Estimated by a model fitted to DFT

ML-r²SCAN+rVV10 run on titanium nitride (100)/platinum digermanide (110) stack finished: interfacial work of separation = 1.1 J/m²
ML-r²SCAN+rVV10 run on tungsten carbide (10-10)/niobium diboride (10-11) stack finished: interfacial work of separation = 3.66 J/m²
ML-r²SCAN+rVV10 run on Fm-3m NbC(100) on Pbcn W2C(010) finished: interfacial work of separation = 3.62 J/m²
ML-r²SCAN+rVV10 run on K2PtS2 (011)/yttrium nitride (100) stack finished: interfacial work of separation = 0.58 J/m²
ML-r²SCAN+rVV10 run on thallium (10-11)/Ta5B6 (010) stack finished: interfacial work of separation = 1.75 J/m²
ML-r²SCAN+rVV10 run on titanium trialuminide (101)/Mn2Au (001) stack finished: interfacial work of separation = 3.3 J/m²
ML-r²SCAN+rVV10 run on PtSn (10-10)/platinum (110) stack finished: interfacial work of separation = 3.57 J/m²
ML-r²SCAN+rVV10 run on hafnium diboride (10-11)/titanium disilicide (021) [Cmcm] stack finished: interfacial work of separation = 3.02 J/m²
ML-r²SCAN+rVV10 run on lithium bromide (100)/lithium iodide (100) stack finished: interfacial work of separation = 0.19 J/m²
ML-r²SCAN+rVV10 run on Mg(0001) on NaF(001) (rock salt structure) (remark: this method failed a lab check: a work of adhesion's change between two substrates) finished: interfacial work of separation = 0.25 J/m²
ML-r²SCAN+rVV10 run on PtCoO2 (01−12)/beryllium (0001) interface (remark: this method has passed no lab check, and failed one on pairs that react) finished: interfacial work of separation = 3.04 J/m²
ML-r²SCAN+rVV10 run on CaGe2O5 (10-1)/Sr2ZnN2 (001) stack finished: interfacial work of separation = 0.89 J/m²
ML-r²SCAN+rVV10 run on HfSiS (001)/hafnium dihydride (101) stack finished: interfacial work of separation = 1.07 J/m²
ML-r²SCAN+rVV10 run on Sr3Sn2O7 (100)/LiAlSi (100) stack finished: interfacial work of separation = 2.07 J/m²
ML-r²SCAN+rVV10 run on zirconium (0001)/lanthanum tristannide (110) stack finished: interfacial work of separation = 2.68 J/m²
ML-r²SCAN+rVV10 run on barium hexafluoronickelate(IV) (11-20)/beryllium selenide (110) stack finished: interfacial work of separation = 0.68 J/m²
ML-r²SCAN+rVV10 run on silver (110)/calcium pyrotantalate (110) stack (remark: this method failed a lab check: work of separation) finished: interfacial work of separation = 0.52 J/m²
ML-r²SCAN+rVV10 run on lithium (110)/yttrium orthovanadate (110) stack (remark: this method failed a lab check: work of separation) finished: interfacial work of separation = 1.26 J/m²
ML-r²SCAN+rVV10 run on scandium monosulfide (100)/Ir2Si (001) stack finished: interfacial work of separation = 2.34 J/m²
ML-r²SCAN+rVV10 run on Pm-3m YbIn(110) on Pnma PtSi(101) finished: interfacial work of separation = 2.82 J/m²
ML-r²SCAN+rVV10 run on Rb2P3 (001)/bismuth oxyselenide (101) stack finished: interfacial work of separation = 0.5 J/m²
ML-r²SCAN+rVV10 run on zirconium diboride (10-11)/calcium chloride (110) stack (remark: this method failed a lab check: work of separation) finished: interfacial work of separation = 0.76 J/m²
ML-r²SCAN+rVV10 run on P63/mmc Mg(0001) on P63/mcm Hf5Al3N(10-10) finished: interfacial work of separation = 1.97 J/m²
ML-r²SCAN+rVV10 run on HfRu (100)/lead sulfide (100) stack (remark: this method failed a lab check: work of separation) finished: interfacial work of separation = 2.63 J/m²
ML-r²SCAN+rVV10 run on I4/mmm WSi2(001) on Pnna GeAsSe(001) (remark: this method failed a lab check: work of separation) finished: interfacial work of separation = 0.72 J/m²
ML-r²SCAN+rVV10 run on hexagonal cobalt (10-11)/rhombohedral gallium oxide (10-11) stack (remark: this method failed a lab check: work of separation) finished: interfacial work of separation = 2.2 J/m²
ML-r²SCAN+rVV10 run on FeNi (001)/titanium trialuminide (001) stack finished: interfacial work of separation = 3.55 J/m²
ML-r²SCAN+rVV10 run on potassium chloride (001)/cobalt (0001) interface (remark: this method failed a lab check: a work of adhesion's change between two substrates) finished: interfacial work of separation = 0.46 J/m²
ML-r²SCAN+rVV10 run on LuMg (100)/ruthenium diselenide (100) stack (remark: this method failed a lab check: work of separation) finished: interfacial work of separation = 3.43 J/m²
ML-r²SCAN+rVV10 run on PrCd (100)/Gd2BiO2 (001) stack finished: interfacial work of separation = 2.94 J/m²
ML-r²SCAN+rVV10 run on hafnium (10-10)/silver aluminum selenide (110) stack (remark: this method failed a lab check: work of separation) finished: interfacial work of separation = 2.36 J/m²
ML-r²SCAN+rVV10 run on NbIr (101)/trichromium silicide (111) stack finished: interfacial work of separation = 4.73 J/m²